Compound & Space group & Theory & Plasma frequency [eV] \\
\hline
Y2CuZn3Ga4 & P-4m2 & ML-r2SCAN & 5.33 \\